Estimates, from a fitted model

As for F15 Fe1 In2 K5 Na2, its ML-estimated refractive index is 1.41. As for Gd<sub>0.04</sub>Y<sub>0.96</sub>Ni<sub>3</sub>, its ML-estimated Young's modulus E is 172 GPa. As for Al1 N2 Na3, its ML-estimated enthalpy of formation from the elements is -0.71 eV per atom. As for Ge3 Sn3 Te8, its ML-estimated band gap is 0.23 electron-volts.